Q: What does ML-DFT (r2SCAN) give for Al3B8Ti (No. 191)?
A: The calculated density is 3.45 g/cc.